Machine-learning estimates, not calculations

{"compound": "LaAsTe(100) covered by LaS(100)", "method": "ML-r2SCAN+rVV10", "remark": "this method failed a lab check: work of separation", "work of separation [J/m²]": 1.14}
{"compound": "Pm-3m AuZn(100) on Pn-3m Cu2O(111)", "method": "ML-r2SCAN+rVV10", "remark": "this method failed a lab check: work of separation", "work of separation [J/m²]": 2.03}